compound; system; method; enthalpy of dissolution of the solute from its elemental form [eV]
bcc Mo; dilute Pd solute; ML-r2SCAN; 0.95
bcc Cr; dilute Cu solute; ML-r2SCAN; 0.90